According to ML-DFT (r2SCAN), Y3Hf6Mn16Fe8B18 (space group Fmmm) has a solar absorptivity of the opaque material of 45.3 %. According to ML-DFT (r2SCAN), TiSn2 (space group P6_3/mmc, No. 194) has a solar absorptivity of the opaque material of 43.0 %. According to ML-DFT (r2SCAN), Fe3Ru2Si3 (space group P63/mcm) has a solar absorptivity of the opaque material of 44.4 %. According to ML-DFT (r2SCAN), Zr2Zn2Sb (space group Cmmm, No. 65) has a solar absorptivity of the opaque material of 46.2 %. According to ML-DFT (r2SCAN), Y5Ag4In (space group P4/mmm, No. 123) has a solar absorptivity of the opaque material of 42.9 %. According to ML-DFT (r2SCAN), MgRh4Ir3 (space group C2/m) has a solar absorptivity of the opaque material of 21.8 %. According to ML-DFT (r2SCAN), V2Ga2CoRu3W2 (space group P4/nmm, No. 129) has a solar absorptivity of the opaque material of 40.8 %. At the ML-DFT (r2SCAN) level, Au8In2Sn (space group Cm) shows a solar absorptivity of the opaque material of 23.7 %.